# Neural-network predictions

According to ML-r²SCAN+U, ZnCo2Al6O12 (R-3m, no. 166) has a theoretical density of 4.50 g/cc.

According to ML-r²SCAN+rVV10 shifted to the HSE06 gap, C10H10N2NaO4ReS2 (P-1, no. 2) has a refractive index in the long-wavelength limit of 1.89.

At the ML-r²SCAN+rVV10 level, ZnAl2TeO3 (P1, no. 1) shows an estimated SOC-corrected minimum direct gap of 2.38 eV.

According to ML-r²SCAN shifted to the HSE06 gap, K7NaMn8Al8F48 (Pbam) has a refractive index in the long-wavelength limit of 1.422.

According to ML-r²SCAN, VNi5Al (P4/mmm) has a λ at the reflectance dip of 541 nm.

According to ML-r²SCAN+U, Co(TeO4)F (P-1) has a highest spin moment in any atom-centred sphere of 3.00 μB.

According to ML-r²SCAN, Ni2Rh2Ga (Cmc21) has an interconnect figure of merit ρλ of 15.3 ×10⁻¹⁶ Ω m².

According to ML-r²SCAN, Dy2Be5Se4S4 (P63, no. 173) has a Frohlich coupling strength for holes of 1.28.

According to ML-r²SCAN+rVV10 shifted to the HSE06 gap, Cs2LiLuBi2 (Ibam, no. 72) has a refractive index along the c axis at 589 nm of 3.62.

At the ML-r²SCAN shifted to the HSE06 gap level, Sm2Mn3Sb4S12 (P-1, no. 2) shows a refractive index in the long-wavelength limit of 3.01.

At the ML-r²SCAN level, Mg3Cu16Si2Pb3 (C2/m, no. 12) shows a minimum unscreened ħω_p over polarizations of 3.88 eV.

At the ML-r²SCAN level, the Sc6MoO12 (21-31) surface (R-3, no. 148) shows a height of occupied surface states above the valence-band maximum (VBM) of 0.63 eV.

At the ML-r²SCAN+rVV10 level, Sr4La2Sb3O2 (I4/mmm, no. 139) shows a v_F,rms of 3.56 ×10⁵ m/s.

According to ML-r²SCAN, Y2NiIr3Si4 (P-4m2) has a single-crystal elastic constant C11 of 247 GPa.

At the ML-r²SCAN level, Y5Pd4Al (P4/mmm, no. 123) shows an electronic density of states at the Fermi level N(E_F) of 0.555 per eV per atom.

According to ML-r²SCAN, Ca2RhPdZn (Imm2, no. 44) has a 650 nm reflectance of 50.3 %.